Estimates for ideal, clean interfaces

crystal  method  remark  work of separation [J/m²]
FeSi-type PdGa(110) on tetragonal SrS₂(112)  estimated r2SCAN+rVV10  this method failed a lab check: work of separation  0.97
P-3m1 Sc2C(0001) on I-42d ZnSnAs2(101)  estimated r2SCAN+rVV10  this method failed a lab check: work of separation  2.23
hexagonal LiO(0001) on ilmenite-type CaSnO₃(011̄2)  estimated r2SCAN+rVV10  -  1.16
cubic Ir(111) on pyrochlore Lu₂Sn₂O₇(110)  estimated r2SCAN+rVV10  this method failed a lab check: work of separation  1.34
cubic ScAs(100) on orthorhombic perovskite YScO₃(001)  estimated r2SCAN+rVV10  this method failed a lab check: work of separation  1.35
I41/a BaMoO4(001) on Fm-3m MgS(100)  estimated r2SCAN+rVV10  -  0.63
hexagonal Cr₂AlC(0001) on hexagonal LaSeF(0001)  estimated r2SCAN+rVV10  this method failed a lab check: work of separation  1.19
hexagonal Ru(101̄1) on B1 LuN(100)  estimated r2SCAN+rVV10  this method failed a lab check: work of separation  2.25